{"formula": "amorphous As94Ti6 oxide", "xc": "an ML model of a learned potential", "specific mass [g/cm³]": 3.6}